Estimates from a network trained on simulations for materials that may not exist

With ML-DFT (r2SCAN), we obtain for HfCoRuSn in No. 216 an elastic tensor component C12 of 139 GPa.

With ML-DFT (r2SCAN), we obtain for Mn3In3Rh2O14 in R3m an elastic tensor component C12 of 133 GPa.

With ML-DFT (r2SCAN), we obtain for Nd₄TiSn₃O₁₄ in No. 166 an elastic tensor component C12 of 120 GPa.

Calculations on PuGe2 in I41/amd with ML-DFT (r2SCAN) yield an elastic tensor component C12 of 49 GPa.

Calculations on ZnInAg₅Ge₁₀B₂Sb₂ in No. 111 with ML-DFT (r2SCAN) yield an elastic tensor component C12 of 54 GPa.

Calculations on AlSn in No. 194 with ML-DFT (r2SCAN) yield an elastic tensor component C12 of 53 GPa.

Calculations on TbH₂Cl in No. 166 with ML-r2SCAN+rVV10 yield an elastic tensor component C12 of 44 GPa.

Calculations on Ba18Al3In2Sb2Pd5Rh6 in R3 with ML-DFT (r2SCAN) yield an elastic tensor component C12 of 23 GPa.